Learned estimates of DFT results for possibly hypothetical materials:

Task: estimate the ML-r2SCAN+rVV10 result for the Li (110)–lithium niobate-structured LiTaO3 (11−20) interface.
Answer: spacing 1.03 Å

Q: What does ML-DFT (r2SCAN) give for monoclinic Ba2BiPdO6 [C2/m, #12]?
A: The Debye temperature is 287 K.

Task: estimate the ML-DFT (r2SCAN) result for rhombohedral Mn4Al6Zn13Cu6 [R-3m, #166].
Answer: highest plasma frequency 3.46 eV

Task: estimate the ML-DFT (r2SCAN) result for rhombohedral AtSr3SbO6 [R-3c, #167].
Answer: hole polaron binding 208 meV

Q: What does ML-DFT (r2SCAN) give for monoclinic Ni3Rh2Ir2 [C2/m, #12]?
A: The interband ε2 (1.5 eV) is 52.0.

Q: What does ML-r2SCAN+rVV10 and r2SCAN give for LiBeAs [P-6m2]?
A: The largest longitudinal g is 44 mV m/N.

Task: estimate the ML-DFT (r2SCAN) result for monoclinic Ba5Al4 [C2/m, #12].
Answer: absorption of a small sphere in water (700 to 1350 nm) 6.86 μm²/μm³

Task: estimate the ML-r2SCAN+U and HSE06 result for trigonal ZnMnTeO6 [P312, #149].
Answer: largest harvesting figure 1.07 GPa

Q: What does ML-r2SCAN+rVV10 give for P6/mmm YGa2 (10-11) deposited on P6_3/mmc Tb (10-11)?
A: The shortest distance across is 2.86 Å.

Task: estimate the ML-DFT (r2SCAN) result for tetragonal Ga2YRh9 [P4/mmm, #123].
Answer: cohesive energy 5.27 eV/atom

Task: estimate the ML-DFT (r2SCAN) result for tetragonal BaCr4P3 [P4/mmm, #123].
Answer: colour CIELAB (L*) 68.0

Q: What does ML-r2SCAN shifted to the HSE06 gap+SOC give for monoclinic SrBiAuTe3 [P2_1/m, #11]?
A: The birefringence at 589 nm is 0.43.

Task: estimate the ML-r2SCAN+rVV10 shifted to the HSE06 gap result for orthorhombic CsLiThSe3 [Cmcm, #63].
Answer: refractive index at long wavelengths 2.25

Q: What does ML-DFT (r2SCAN) give for orthorhombic YPd8Sn2 [Immm, #71]?
A: The plasmonic quality −ε1/ε2 at 633 nm is 0.17.

Task: estimate the ML-DFT (r2SCAN) result for orthorhombic Mg2Pd5Mn [Pbam, #55].
Answer: least unscreened plasma energy over polarisations 4.01 eV

Task: estimate the ML-DFT (r2SCAN) result for orthorhombic CsSnBi [Pnma, #62].
Answer: hole density of states mass 2.00 m_e

Q: What does ML-DFT (r2SCAN) give for monoclinic Fe2PtSe9 [P2_1, #4] (300 K)?
A: The lattice thermal conductivity (c) is 2.22 W/(m K).

Task: estimate the ML-DFT (r2SCAN) result for trigonal RaLaMnC2O2 [P-3m1, #164].
Answer: Curie Weiss temperature -351 K

Q: What does ML-DFT (r2SCAN) give for YVO4 [P4/nbm]?
A: The zero point energy is 72.5 meV/atom.

Task: estimate the ML-DFT (r2SCAN) result for orthorhombic In5CuNiBi2 [Immm, #71].
Answer: Debye temperature 159 K

Q: What does ML-DFT (r2SCAN) give for SiCoMn6 [C2/m]?
A: The spin polarisation at Fermi level is -3 %.

Q: What does ML-r2SCAN with HSE06 band edges give for Ga at the Be position in tetragonal BeSiAs2 [I-42d, #122] (remark: further charges may be stable)?
A: The transition level below conduction band (+1/0) is 0.05 eV.

Task: estimate the ML-hybrid DFT (HSE06) result for rhombohedral InTaO3 [R3m, #160].
Answer: predicted least direct gap 1.70 eV

Task: estimate the ML-DFT (r2SCAN) result for Ag2HgGeS4 [Fmm2].
Answer: largest clamped film e31f 0.60 C/m²

Q: What does ML-r2SCAN+U+rVV10 give for NiRuBr6 [R-3]?
A: The predicted least direct gap is 0.45 eV.

Task: estimate the ML-DFT (r2SCAN) result for tetragonal CaTc2Ge2 [I4/mmm, #139].
Answer: resistivity times mean free path along best axis 13.7 ×10⁻¹⁶ Ω m²

Task: estimate the ML-DFT (r2SCAN) result for monoclinic MgTa3IrPt5 [P2_1/c, #14].
Answer: elastic constant (C13) 165 GPa

Q: What does ML-r2SCAN+SOC give for orthorhombic CsRbTiAg2Te4 [Pmn2_1, #31]?
A: The conduction spin splitting coefficient α is 0.1418 eV Å.

Task: estimate the ML-r2SCAN+rVV10 result for monoclinic Tl2ThSnTe4 [P2/m, #10].
Answer: formation energy with spin-orbit coupling -0.71 eV/atom

Task: estimate the ML-DFT (r2SCAN) result for Sc3PdRu2Zn3 [P-62m].
Answer: states at Fermi level with spin-orbit coupling 0.629 per eV per atom

Task: estimate the ML-DFT (r2SCAN) result for monoclinic HgNiO3 [Cm, #8].
Answer: lead of parallel spins over the best other order -4 meV per magnetic atom

Q: What does ML-r2SCAN shifted to the HSE06 gap give for tetragonal YPaN2S [I4mm, #107]?
A: The refractive index at long wavelengths is 2.72.